ML-DFT-r2SCAN predicts that amorphous Si$_{19.8}$Al$_{14.1}$B$_{2.2}$O$_{64}$ (remark: a learned potential made the glass) has a low-frequency dielectric constant of 5.00.
ML-DFT-r2SCAN predicts that amorphous Ti$_{20.8}$Zr$_{10}$Zn$_{3.8}$O$_{65.4}$ (remark: a learned potential made the glass) has a low-frequency dielectric constant of 27.2.
ML-DFT-r2SCAN predicts that amorphous Si$_{22.8}$B$_{7.7}$Pb$_{4.4}$Sr$_{1.8}$O$_{63.3}$ (remark: a learned potential made the glass) has a low-frequency dielectric constant of 5.71.
ML-DFT-r2SCAN predicts that amorphous N73Ti23Lu4 oxide (remark: a learned potential made the glass) has a low-frequency dielectric constant of 10.4.
ML-DFT-r2SCAN predicts that amorphous Ta$_{17.8}$Ti$_{9.8}$Mg$_{4.1}$O$_{68.3}$ (remark: a learned potential made the glass) has a low-frequency dielectric constant of 20.7.
ML-DFT-r2SCAN gives amorphous Si63Al37 oxynitride with 31% N (remark: a learned potential made the glass) a low-frequency dielectric constant of 6.86.
ML-DFT-r2SCAN gives amorphous Hf60Co40 oxynitride with 24% N (remark: a learned potential made the glass) a low-frequency dielectric constant of 20.2.
ML-DFT-r2SCAN gives amorphous Ge57Al36W7 oxynitride with 50% N (remark: a learned potential made the glass) a low-frequency dielectric constant of 10.7.
ML-DFT-r2SCAN predicts that amorphous In62Sn38 oxide (remark: a learned potential made the glass) has a low-frequency dielectric constant of 15.7.
ML-DFT-r2SCAN gives amorphous Si$_{28.1}$Ta$_{3.3}$La$_{1.7}$O$_{66.9}$ (remark: a learned potential made the glass) a low-frequency dielectric constant of 5.18.
ML-DFT-r2SCAN gives amorphous Mg$_{16.7}$Sn$_{12.1}$Ge$_{10.1}$O$_{61.1}$ (remark: a learned potential made the glass) a low-frequency dielectric constant of 11.5.
ML-DFT-r2SCAN predicts that amorphous Hf$_{27.3}$Si$_{6.6}$Ca$_{2.9}$O$_{48}$N$_{15.2}$ (remark: a learned potential made the glass) has a low-frequency dielectric constant of 17.6.
ML-DFT-r2SCAN predicts that amorphous Ge16Se69S15 (remark: a learned potential made the glass) has a low-frequency dielectric constant of 7.17.
ML-DFT-r2SCAN predicts that amorphous silicon-carbon-oxygen-hydrogen (61 at.% Si, 26 at.% C, 6 at.% O and 7 at.% H, density 2.462 g/cm³) (remark: a learned potential made the glass) has a low-frequency dielectric constant of 14.0.
ML-DFT-r2SCAN gives amorphous Mg$_{29.4}$Zn$_{10.7}$Ge$_{6.5}$O$_{53.3}$ (remark: a learned potential made the glass) a low-frequency dielectric constant of 10.5.
ML-DFT-r2SCAN gives amorphous Si56Y30Al14 oxynitride with 56% N (remark: a learned potential made the glass) a low-frequency dielectric constant of 12.0.
ML-DFT-r2SCAN predicts that amorphous Se60Al40 oxide (remark: a learned potential made the glass) has a low-frequency dielectric constant of 7.13.
ML-DFT-r2SCAN gives amorphous germanium-antimony-tellurium-sulfur (18 at.% Ge, 43 at.% Sb, 27 at.% Te and 12 at.% S) (remark: a learned potential made the glass) a low-frequency dielectric constant of 37.3.
ML-DFT-r2SCAN gives amorphous germanium-antimony-tellurium (50 at.% Ge, 5 at.% Sb and 45 at.% Te) (remark: a learned potential made the glass) a low-frequency dielectric constant of 32.3.
ML-DFT-r2SCAN gives amorphous germanium-arsenic-tellurium-selenium (29 at.% Ge, 16 at.% As, 19 at.% Te and 36 at.% Se) (remark: a learned potential made the glass) a low-frequency dielectric constant of 14.2.
ML-DFT-r2SCAN predicts that amorphous Sb11Ge20Te45Se24 (remark: a learned potential made the glass) has a low-frequency dielectric constant of 22.5.
ML-DFT-r2SCAN predicts that amorphous Si44Al25Y23B8 oxynitride with 43% N (remark: a learned potential made the glass) has a low-frequency dielectric constant of 10.4.
ML-DFT-r2SCAN predicts that amorphous germanium-antimony-selenium (20 at.% Ge, 33 at.% Sb and 47 at.% Se) (remark: a learned potential made the glass) has a low-frequency dielectric constant of 24.1.
ML-DFT-r2SCAN predicts that amorphous Ta$_{16.3}$Si$_{12.9}$Ba$_{2.2}$O$_{68.7}$ (remark: a learned potential made the glass) has a low-frequency dielectric constant of 10.5.
ML-DFT-r2SCAN predicts that amorphous antimony-tellurium-selenium (48 at.% Sb, 30 at.% Te and 22 at.% Se) (remark: a learned potential made the glass) has a low-frequency dielectric constant of 41.8.
ML-DFT-r2SCAN predicts that amorphous Nb$_{14.8}$W$_{10.3}$B$_{2.8}$O$_{72.1}$ (remark: a learned potential made the glass) has a low-frequency dielectric constant of 14.9.
ML-DFT-r2SCAN predicts that amorphous B55Zn45 oxynitride with 33% N (remark: a learned potential made the glass) has a low-frequency dielectric constant of 8.4.
ML-DFT-r2SCAN gives amorphous Zn$_{23.4}$W$_{8.4}$Si$_{3.8}$Ge$_{2.7}$O$_{61.7}$ (remark: a learned potential made the glass) a low-frequency dielectric constant of 11.2.
ML-DFT-r2SCAN predicts that amorphous Hf$_{24.2}$In$_{5.5}$Sn$_{2.8}$Ga$_{2.1}$O$_{65.4}$ (remark: a learned potential made the glass) has a low-frequency dielectric constant of 17.8.
ML-DFT-r2SCAN gives amorphous cobalt-boron-hydrogen (36 at.% Co, 60 at.% B and 4 at.% H, density 2.889 g/cm³) (remark: a learned potential made the glass) a low-frequency dielectric constant of 16.3.
ML-DFT-r2SCAN predicts that amorphous As65In27Al8 oxide (remark: a learned potential made the glass) has a low-frequency dielectric constant of 10.0.
ML-DFT-r2SCAN predicts that amorphous La$_{26.5}$Zn$_{16.9}$O$_{56.6}$ (remark: a learned potential made the glass) has a low-frequency dielectric constant of 22.1.